| compound | method | remark | metal gate effective work function [eV] |
|---|---|---|---|
| film of crystalline TaWN2 on ZrO2 | ML-r2SCAN | a learned potential made the glass; this method failed a lab check | 4.40 |